Surrogate-model predictions

* SiGe, ordered as zinc blende (the real alloy is random), substitutional B on the Ge site next to substitutional Be on the Ge site: ML-predicted HSE06 charge-conserving binding energy for B_Ge(-1) + Be_Ge(-2) → B_Ge–Be_Ge(-3) -0.7 eV
* 4H-SiC, interstitial Li atom immediately neighbouring Be on the Si sublattice: ML-predicted HSE06 binding energy (positive if they attract) (Be_Si(-1) + Li_i(+1) → Be_Si–Li_i(0)) 1.46 eV
* Si-I, one Fe atom in an interstitial position with the Be_i defect as its nearest neighbour: surrogate HSE06 Fermi-level-dependent binding energy at the conduction band's bottom 0.63 eV
* monoclinic ZrO2 in P21/c, Ba on Zr's site next to Si on O's site: surrogate HSE06 binding energy associated with Ba_Zr(-2) + Si_O(-2) → Ba_Zr–Si_O(-4) -0.69 eV